Machine-learning estimates, not calculations

estimated r2SCAN+rVV10 predicts that cubic MgPd (110) on tetragonal RuO2 (110) has a work per unit area to separate the interface into two free surfaces of 2.5 J/m2.

estimated r2SCAN+rVV10 predicts that hexagonal Sc5Si3 (0001) on rhombohedral SnSb2Te4 (0001) (remark: this method failed a lab check: work of separation) has a work per unit area to separate the interface into two free surfaces of 2 J/m2.

estimated r2SCAN+rVV10 gives hexagonal Pd2Si (0001) on hexagonal Dy (0001) a work per unit area to separate the interface into two free surfaces of 3.7 J/m2.

estimated r2SCAN+rVV10 predicts that cubic LuIr2 (110) on cubic TmIn3 (110) has a work per unit area to separate the interface into two free surfaces of 3.4 J/m2.

estimated r2SCAN+rVV10 gives tetragonal FePt (001) on hexagonal Ta4AlC3 (0001) a work per unit area to separate the interface into two free surfaces of 5.8 J/m2.

estimated r2SCAN+rVV10 gives P63/mmc Zr2InN(0001) on R-3m PdCoO2(01-15) a work per unit area to separate the interface into two free surfaces of 4.5 J/m2.

estimated r2SCAN+rVV10 gives Fm-3m Fe3Al(110) on P6/mmm BaAg5(0001) a work per unit area to separate the interface into two free surfaces of 2.3 J/m2.

estimated r2SCAN+rVV10 gives orthorhombic MoO3 (100) on tetragonal CaGeN2 (110) a work per unit area to separate the interface into two free surfaces of 0.8 J/m2.

estimated r2SCAN+rVV10 predicts that Au (111) on SiO2 (001) (α-cristobalite structure) (remark: this method failed a lab check: a work of adhesion's change between two substrates) has a reversible work per unit area to separate the interface into two free surfaces of 1 J/m2.

estimated r2SCAN+rVV10 predicts that cubic TiW (111) [bcc (111)] on hexagonal Al5C3N (0001) (remark: this method failed a lab check: work of separation) has a work per unit area to separate the interface into two free surfaces of 2.3 J/m2.

estimated r2SCAN+rVV10 gives tetragonal AlInP2 (001) [zincblende (100)] on orthorhombic SrBi2Ta2O9 (100) a work per unit area to separate the interface into two free surfaces of 1.3 J/m2.

estimated r2SCAN+rVV10 gives tetragonal W2B (001) on tetragonal HfSiS (001) a work per unit area to separate the interface into two free surfaces of 2.8 J/m2.

estimated r2SCAN+rVV10 predicts that hexagonal NbGe2 (10-11) on hexagonal PtSb (10-10) has a work per unit area to separate the interface into two free surfaces of 1.8 J/m2.

estimated r2SCAN+rVV10 gives cubic TmAu (100) on cubic TbMg (100) a work per unit area to separate the interface into two free surfaces of 2.8 J/m2.

estimated r2SCAN+rVV10 gives monoclinic YTaO4 (010) on rhombohedral B6P (10-11) a work per unit area to separate the interface into two free surfaces of 2 J/m2.

estimated r2SCAN+rVV10 predicts that hexagonal Ti2InN (10-10) on cubic Ta (100) has a work per unit area to separate the interface into two free surfaces of 2.4 J/m2.

estimated r2SCAN+rVV10 predicts that Al (001) on SrMoO4 (001) (scheelite type) (remark: this method failed a lab check: a work of adhesion's change between two substrates) has a reversible work per unit area to separate the interface into two free surfaces of 0.6 J/m2.

estimated r2SCAN+rVV10 gives Pnnm OsP2(001) on P-3m1 Ba5Nb4O15(0001) a work per unit area to separate the interface into two free surfaces of 1 J/m2.

estimated r2SCAN+rVV10 gives hexagonal AuSn (10-10) on hexagonal Ti3Al (20-21) a work per unit area to separate the interface into two free surfaces of 2.7 J/m2.

estimated r2SCAN+rVV10 predicts that Pmn21 Cu2MgSiSe4(010) on C2/c GdNbO4(22-1) has a work per unit area to separate the interface into two free surfaces of 0.7 J/m2.

estimated r2SCAN+rVV10 predicts that cubic ScAl3 (100) on orthorhombic LaRh (010) has a work per unit area to separate the interface into two free surfaces of 3 J/m2.

estimated r2SCAN+rVV10 predicts that cubic PrPt2 (100) on cubic TiTc (111) has a work per unit area to separate the interface into two free surfaces of 4 J/m2.

estimated r2SCAN+rVV10 gives orthorhombic LaRh (111) on cubic CsF (100) (remark: this method failed a lab check: work of separation) a work per unit area to separate the interface into two free surfaces of 0.6 J/m2.

estimated r2SCAN+rVV10 gives Fm-3m Ir(111) on F-43m VFeSb(110) (remark: this method failed a lab check: work of separation) a work per unit area to separate the interface into two free surfaces of 4.5 J/m2.

estimated r2SCAN+rVV10 predicts that P4/nmm InBi(001) on C2/m NbAs2(001) has a work per unit area to separate the interface into two free surfaces of 1.5 J/m2.

estimated r2SCAN+rVV10 gives orthorhombic Ru2Si (010) on cubic Sc4C3 (100) (remark: this method failed a lab check: work of separation) a work per unit area to separate the interface into two free surfaces of 3.2 J/m2.

estimated r2SCAN+rVV10 gives tetragonal In (001) on cubic ZnSe (110) (remark: this method failed a lab check: work of separation) a work per unit area to separate the interface into two free surfaces of 0.6 J/m2.

estimated r2SCAN+rVV10 gives I-4 ZnIn2Te4(100) on F-43m InP(110) a work per unit area to separate the interface into two free surfaces of 0.5 J/m2.

estimated r2SCAN+rVV10 predicts that hexagonal Tc (0001) on cubic PrCd (110) has a work per unit area to separate the interface into two free surfaces of 3.2 J/m2.

estimated r2SCAN+rVV10 gives cubic Cu (111) on rhombohedral CaCO3 (0001) (remark: this method failed a lab check: work of separation) a work per unit area to separate the interface into two free surfaces of 0.6 J/m2.

estimated r2SCAN+rVV10 gives cubic ErMg (110) on orthorhombic Ca3GeO (121) (remark: this method failed a lab check: work of separation) a work per unit area to separate the interface into two free surfaces of 1.2 J/m2.

estimated r2SCAN+rVV10 gives Fm-3m Xe(111) on F-43m InAs(110) a work per unit area to separate the interface into two free surfaces of 0.2 J/m2.